These calculated values have been blurred a little, so none is exact.

According to approximate r²SCAN (Ansatz, unrelaxed), the n-SBH change for the Al dopant occupying Si site 2 in layer 2 of an amorphous Ti0.50(Si,Ge)0.50 contact to Si0.5Ge0.5 (3 Ge and 1 Si nearest neighbors, sample 11) equals about 0.71 eV.
The n-SBH change obtained with approximate r²SCAN (VASP, relaxed) for As for Si in plane 3 (site 1, with 2 Ge and 2 Si as neighbours) at a contact of amorphous Ni0.50(Si,Ge)0.50 on Si0.5Ge0.5, sample 1 is about -0.6 eV.
Evaluating the n-SBH change for Sb substituting for Si in plane 4 (site 1, 4 Si neighbors) at the a-Ti0.50Si0.50/Si interface, sample 14 with approximate r²SCAN (VASP, relaxed, spin orbit: False) gives about -0.3 eV.
For P for Ge in plane 2 (site 2, with 4 Ge as neighbours) at a contact of amorphous Ti0.50Ge0.50 on Ge, sample 1, approximate r²SCAN (VASP, unrelaxed, k points: 4) gives the n-SBH change as -0.26 eV.
Note that the approximate r²SCAN (VASP, relaxed) n-SBH change for Se for Si in the film (site 5, with 7 Ti and 1 Ge as neighbours) at a contact of amorphous Ti0.50(Si,Ge)0.50 on Si0.5Ge0.5, sample 21 is about 0.16 eV.
If approximate HSE06 + SOC is used for Sn_Si at the a-Ti0.50Si0.50/Si interface (wide sample 9, layer 1, site 2, nearest neighbors: 1 Ti, 4 Si), the resulting n-SBH change is 0.1 eV.
Modelling As substituting for Ge in plane 3 (site 1, 4 Ge neighbors) at the a-Ti0.50Ge0.50/Ge interface, sample 2 with approximate r²SCAN (VASP, unrelaxed, k points: 4), one finds that the n-SBH change is -0.4 eV.
Note on a-Ti0.33(Si,Ge)0.67/Si0.5Ge0.5 contact sample 2 with B incorporated on Ge site 3 (layer 1, neighbouring atoms: 1 Ti, 2 Ge, 1 Si): n-SBH change with approximate r²SCAN (VASP, relaxed, k points: 4) is about -0.2 eV.
Approximate r²SCAN (VASP, relaxed, spin orbit: False) puts the n-SBH change for In substituting for Si in plane 3 (site 2, 4 Si neighbors) at the a-Ti0.50Si0.50/Si interface, sample 10 at 0.38 eV.
Approximate r²SCAN (VASP, relaxed) predicts the n-SBH change for the antimony dopant replacing silicon at site 3 of atomic plane 5 (coordinated by 4 Si) at the interface between silicon and amorphous Ti0.50Si0.50, wide sample 3 to be about -0.27 eV.
In the approximate HSE06 + SOC description of Ga substituting for Si in plane 3 (site 1, 4 Si neighbors) at the a-Ti0.50Si0.50/Si interface, sample 17, the n-SBH change is about 0.4 eV.
For the S_Si defect coordinated to 2 Ti and 3 Si at site 2 in plane 1 of Si/a-Ti0.50Si0.50 junction sample 13, the n-SBH change at the approximate r²SCAN (VASP, unrelaxed) level of theory is about -0.1 eV.
The table lists the approximate HSE06 + SOC n-SBH change for the As dopant occupying Si site 1 in layer 5 of an amorphous Ti0.50(Si,Ge)0.50 contact to Si0.5Ge0.5 (1 Ge and 3 Si nearest neighbors, sample 4) as about -0.71 eV.
The value we adopt for the approximate r²SCAN (Ansatz, on VASP's structure) n-SBH change of substitutional P at the Ge site with 6 Ti and 2 Si neighbours (site 11) in the amorphous layer of the a-Ti0.50(Si,Ge)0.50/Si0.5Ge0.5 contact (sample 10) is -0.1 eV.
The table lists the approximate r²SCAN (VASP, relaxed, k points: 6) n-SBH change for B substituting for Si in plane 5 (site 1, 4 Si neighbors) at the a-Ti0.50Si0.50/Si interface, sample 3 as about 0.90 eV.
For a system consisting of interstitial Al in the amorphous film of an a-Ti0.50Si0.50/Si contact (site 1, 2 Ti and 6 Si neighbors, wide sample 3), the approximate HSE06 + SOC n-SBH change is about -0.06 eV.
If you need the n-SBH change for Sb for Si in plane 5 (site 1, with 4 Si as neighbours) at a contact of amorphous Ti0.50Si0.50 on Si, sample 14, approximate r²SCAN (Ansatz, unrelaxed, k points: 2, spin orbit: False) gives about -0.77 eV.
